Estimates for ideal, clean interfaces

ML-predicted r2SCAN+rVV10 gives Fm-3m Pb(110) on I-4 Ni3P(110) a separation work of 1.62 J/m2. ML-predicted r2SCAN+rVV10 predicts that monoclinic MoO2(100)/SnS2(0001) (remark: this method failed a lab check: work of separation) has a separation work of 0.47 J/m2. ML-predicted r2SCAN+rVV10 gives Zr(10-11)/YCuS2(100) (remark: this method failed a lab check: work of separation) a separation work of 1.87 J/m2. ML-predicted r2SCAN+rVV10 gives V3Si(111)/Pa(110) a separation work of 3.96 J/m2. ML-predicted r2SCAN+rVV10 predicts that cubic ZrO2(111)/Hf2N2S(01-11) has a separation work of 1.26 J/m2. ML-predicted r2SCAN+rVV10 gives PtGe(001)/Hf(10-10) a separation work of 3.88 J/m2. ML-predicted r2SCAN+rVV10 gives P4/mmm CuAu(001) on Pna21 BiInO3(100) (remark: this method failed a lab check: work of separation) a separation work of 1.73 J/m2. ML-predicted r2SCAN+rVV10 predicts that TiAl(110)/ZnSb(100) (remark: this method failed a lab check: work of separation) has a separation work of 1.69 J/m2. ML-predicted r2SCAN+rVV10 predicts that P63/mcm Ti5Si3(0001) on P63/mmc Na3P(0001) (remark: this method failed a lab check: work of separation) has a separation work of 1.34 J/m2. ML-predicted r2SCAN+rVV10 gives NbAu2(10-10)/CoAsS(010) (remark: this method failed a lab check: work of separation) a separation work of 3.11 J/m2. ML-predicted r2SCAN+rVV10 predicts that PtCoO2(11-20)/Cu(100) has a separation work of 2.3 J/m2. ML-predicted r2SCAN+rVV10 predicts that ZrB12(100)/Pd7Se2(10-1) has a separation work of 3.47 J/m2. ML-predicted r2SCAN+rVV10 predicts that Bi2O2S(110)/LaCuO2(01-12) has a separation work of 0.99 J/m2. ML-predicted r2SCAN+rVV10 predicts that Fm-3m SrS(100) on P4/nmm SnO(001) has a separation work of 0.28 J/m2. ML-predicted r2SCAN+rVV10 gives NdAlO3(10-14)/NaBr(110) a separation work of 0.56 J/m2. ML-predicted r2SCAN+rVV10 predicts that α-W(110)/YAg(100) has a separation work of 3.45 J/m2.